Estimates from a network trained on simulations for known or invented materials.

* LaScO3(100) with a Co2MnSi(110) overlayer: ML-r2SCAN+rVV10 (remark: this method failed a lab check) work of interfacial separation 1.53 J m-2
* InGaAs2(001) with an AuCu3 overlayer: ML-r2SCAN with HSE06 band edges (remark: this method failed a lab check) n-type Schottky barrier height 0.02 eV
* β-AlIn0.25Ga0.75O3/β-Al0.25In0.25Ga1.5O3 on β-AlGaO3(−201): an ML model of a dielectric-dependent hybrid + spin-orbit coupling (remark: this method failed a lab check) VBM of the first layer relative to the second layer -0.18 eV
* LiInUBr6 (P-31c): ML-r2SCAN+U+rVV10 average electron effective mass 20.1 m_e